triclinic MoSn<sub>2</sub>KF<sub>8</sub> [P-1, triclinic] / ML-r²SCAN+U / hole mass: 4 m_e
tetragonal IrNi<sub>18</sub>Cr<sub>2</sub>Zn<sub>8</sub>Sc<sub>5</sub> [I4/mmm, tetragonal] / ML-r2SCAN meta-GGA / plasma frequency: 2.1 eV
triclinic C<sub>8</sub>H<sub>12</sub>ClN<sub>3</sub>O [P-1, triclinic], (001) slab, from the bulk band edges / ML-HSE06 hybrid DFT / ionization energy: 6.3 eV
Pm-3m RuAl(100) on Pnma SrZrO3(010) / ML-r²SCAN+rVV10 with HSE06 band edges (remark: this method failed a lab check) / electron barrier: 2.3 eV